Surrogate-model predictions for possibly hypothetical materials (not first-principles results).

[an ML model of a learned potential] melt-quenched amorphous S-Ge-As-Te-Si (24 at.% Ge, 12 at.% As, 12 at.% Te and 11 at.% Si, balance S): mass per unit volume = 3.34 g/cm^3